Machine-learning estimates, not calculations

Calculations on a single Li interstitial and Ba on the Si sublattice side by side in α-quartz SiO2 with ML-HSE06 (remark: shallow levels aren't counted) yield a thermodynamic +1/0 level above the valence band of 1.67 eV. With ML-HSE06, we obtain for an interstitial H atom with the Zn-on-Y substitution as its nearest neighbour in bixbyite Y2O3 (remark: shallow levels aren't counted) a +1/0 level, VBM-referenced of 0.8 eV. With ML-estimated HSE06, we obtain for As on C's site next to interstitial Co in C in Fd-3m (remark: shallow levels aren't counted) an energy of the 0/-1 transition above the valence band top of 5.23 eV. With ML-HSE06, we obtain for substitutional O on the N site immediately neighbouring C at a site normally held by Al in wurtzite AlN (remark: shallow levels aren't counted) a position of the +2/+1 level above the VBM of 3.16 eV. Calculations on a complex of Cl in place of one C atom and an O_C substitution in 4H-SiC with ML-HSE06 (remark: shallow levels aren't counted) yield a ε(+2/+1) referenced to the valence band edge of 2.06 eV. Calculations on the Ga_i defect and Mn on the Ga sublattice on neighbouring sites in β-Ga2O3 with estimated HSE06 (remark: shallow levels aren't counted) yield an energy of the +4/+3 transition above the valence band top of 0.38 eV. Calculations on a complex of substitutional Al on the Hf sublattice and a N_i interstitial in monoclinic HfO2 with ML-predicted HSE06 (remark: shallow levels aren't counted) yield a (-2/-4) level measured from the valence band maximum of 4 eV. Calculations on a La atom occupying a Zr site beside Be substituting for Zr in HfZrO4 in Pc (an ordered alloy) with ML-estimated HSE06 (remark: shallow levels aren't counted) yield a E(-1/-3) − E_VBM of 1.88 eV. With ML-estimated HSE06, we obtain for a N_i interstitial beside manganese in place of one gallium atom in zinc-blende GaAs (remark: shallow levels aren't counted) a ε(+1/0) − E_V of 0.16 eV. With ML-estimated HSE06, we obtain for Cd on Mg's site next to interstitial F in B1 MgO (remark: shallow levels aren't counted) a (+1/0) level measured from the valence band maximum of 0.92 eV. With ML-HSE06, we obtain for the Co_i defect as a nearest neighbour of Ga substituting for Zr in monoclinic ZrO2 (remark: shallow levels aren't counted) a -1/-2 level, VBM-referenced of 4.84 eV. With estimated HSE06, we obtain for one As atom in place of a host N atom in the first coordination shell of an interstitial O atom in hexagonal GaN (remark: shallow levels aren't counted) a ε(+1/0) referenced to the valence band edge of 0.98 eV. With ML-estimated HSE06, we obtain for a complex of a vacant Al site and interstitial Ni in rhombohedral LaAlO3 (remark: shallow levels aren't counted) a -2/-3 level, VBM-referenced of 4.41 eV. Calculations on a nearest-neighbor pair of a Te_O substitution and magnesium replacing a titanium atom in anatase TiO2 in I41/amd with estimated HSE06 (remark: shallow levels aren't counted) yield a ε(+4/+2) referenced to the valence band edge of 1.73 eV. With estimated HSE06, we obtain for the 1NN complex of Ga at a site normally held by Cu with S occupying one O site in cuprite (Cu2O) (remark: shallow levels aren't counted) a transition level above valence band (+2/+1) of 0.62 eV. With surrogate HSE06, we obtain for Pd at a Si site next to a Sr_Si substitution in diamond cubic Si in Fd-3m (remark: shallow levels aren't counted) a transition level above valence band (+1/0) of 0.27 eV. With surrogate HSE06, we obtain for B in place of one Zr atom next to a Ta_Si substitution in zircon, ZrSiO4 (remark: shallow levels aren't counted) a transition level above valence band (-3/-4) of 6.43 eV. With estimated HSE06, we obtain for Ge on the Al site paired with interstitial Cu in α-Al2O3 (remark: shallow levels aren't counted) a transition level above valence band (0/-2) of 7.07 eV. With surrogate HSE06, we obtain for the C_As-W_Al pair in zinc-blende AlAs (remark: shallow levels aren't counted) a (+2/+1) level measured from the valence band maximum of 0.67 eV. With ML-HSE06, we obtain for the Li_i defect and Mn on the Ce sublattice side by side in ceria (CeO2) in Fm-3m (remark: shallow levels aren't counted) a E(+2/+1) − E_VBM of 1.05 eV. Calculations on Zr at a site normally held by Ge with Ga on the Ge sublattice as its nearest neighbour in rutile GeO2 in P42/mnm with ML-HSE06 (remark: shallow levels aren't counted) yield a transition level above valence band (0/-1) of 0.31 eV. Calculations on a complex of interstitial Be and a single Sc atom replacing In at nearest-neighbour separation in ZB InP with ML-estimated HSE06 (remark: shallow levels aren't counted) yield a +2/0 thermodynamic level (from VBM) of 1.34 eV. With ML-HSE06, we obtain for Li on Zn's site next to S on O's site in InGaZnO4 in P2/m (an ordered alloy) (remark: shallow levels aren't counted) a transition level above valence band (+3/+1) of 1.16 eV. Calculations on the Nb_Zn substitutional defect and Li substituting for Zn side by side in wurtzite ZnO in P63mc with surrogate HSE06 (remark: shallow levels aren't counted) yield a position of the +1/0 level above the VBM of 2.49 eV. Calculations on K on the Sn sublattice directly beside S at a site normally held by O in litharge-type SnO with ML-HSE06 (remark: shallow levels aren't counted) yield an energy of the +1/0 transition above the valence band top of 0.33 eV. With estimated HSE06, we obtain for Be at a Cd site paired with a Ti atom occupying a Cd site in zinc-blende CdTe in F-43m (remark: shallow levels aren't counted) a thermodynamic +1/0 level above the valence band of 0.86 eV. Calculations on the Mn interstitial and the Mg_Si substitutional defect side by side in β-Si3N4 with estimated HSE06 (remark: shallow levels aren't counted) yield a ε(0/-1) referenced to the valence band edge of 3.01 eV. Calculations on Mg at a Be site paired with Sc substituting for Be in wurtzite BeO in P63mc with ML-predicted HSE06 (remark: shallow levels aren't counted) yield a transition level above valence band (+1/-1) of 7.53 eV.